Rough figures, taken from calculations and perturbed at random

hafnon (HfSiO₄), hydrogen–hydrogen complex (Hᵢ–Hᵢ); approximate HSE06 hybrid DFT; binding energy of the complex (positive means attraction) for (Hᵢ-Hᵢ)⁰ formed from Hᵢ⁻¹ + Hᵢ⁺¹ 1.95 eV
zinc-blende CdTe, silver–vacancy complex (Ag_Cd–v_Te); approximate HSE06 hybrid DFT; binding energy of the complex (positive means attraction) for neutral defects 1.16 eV
zinc-blende GaSb, gallium–silicon complex (Ga_Sb–Si_Sb); approximate HSE06 hybrid DFT (remark: Ga_Sb(0) may not be converged); binding energy of the complex (positive means attraction) for neutral defects -0.22 eV
ZrSiO4 in I41/amd, Al on Si's site next to La on Zr's site; approximate HSE06 hybrid DFT (remark: the host may rearrange around Al_Si–La_Zr(+1)); binding energy of the complex (positive means attraction) for (Al_Si-La_Zr)⁺¹ formed from Al_Si⁺¹ + La_Zr⁰ 0.71 eV
HfZrO4 in Pc, vacancy of O next to a vacancy of O, an ordered alloy; approximate HSE06 hybrid DFT; binding energy of the complex (positive means attraction) for (v_O-v_O)⁻² formed from v_O⁻¹ + v_O⁻¹ 0.23 eV
hexagonal La2O3 in P-3m1, Al on La's site next to Y on La's site; approximate HSE06 hybrid DFT; binding energy of the complex (positive means attraction) for (Al_La-Y_La)⁻¹ formed from Al_La⁻¹ + Y_La⁰ 0.49 eV
zinc-blende SiGe, arsenic–carbon complex (As_Si–C_Si), ordered alloy phase; approximate HSE06 hybrid DFT (remark: As_Si–C_Si(+1) can rearrange into a lower defect; C_Si(0) can rearrange into a lower defect); binding energy of the complex (positive means attraction) for (As_Si-C_Si)⁺¹ formed from As_Si⁺¹ + C_Si⁰ 0.53 eV
antiferrodistortive TiSrO₃, lanthanum–lanthanum complex (La_Sr–La_Sr); approximate HSE06 hybrid DFT (remark: sensitive to the host's soft mode; the perfect host can distort, which the reference lacks); binding energy of the complex (positive means attraction) for Fermi level at the conduction band minimum -0.21 eV
periclase (MgO), vacancy–hydrogen complex (v_O–Hᵢ); approximate HSE06 hybrid DFT; binding energy of the complex (positive means attraction) for (v_O-Hᵢ)⁺³ formed from v_O⁺² + Hᵢ⁺¹ -0.56 eV
wurtzite GaN in P63mc, Li on Ga's site next to S on N's site; approximate HSE06 hybrid DFT; binding energy of the complex (positive means attraction) for (Li_Ga-S_N)⁻¹ formed from Li_Ga⁻² + S_N⁺¹ 1.3 eV
zinc-blende GaAs in F-43m, Cu on Ga's site next to Se on As's site; approximate HSE06 hybrid DFT; binding energy of the complex (positive means attraction) for (Cu_Ga-Se_As)⁻¹ formed from Cu_Ga⁻² + Se_As⁺¹ 1.02 eV
beta-Si₃N₄ in P6₃/m, silicon–oxygen complex (Si_N–Oᵢ); approximate HSE06 hybrid DFT (remark: Si_N–O_i(+3) can rearrange into a lower defect; the host may rearrange around Si_N–O_i(+3); Si_N–O_i can rearrange into a lower defect); binding energy of the complex (positive means attraction) for (Si_N-Oᵢ)⁺³ formed from Si_N⁺² + Oᵢ⁺¹ 4.25 eV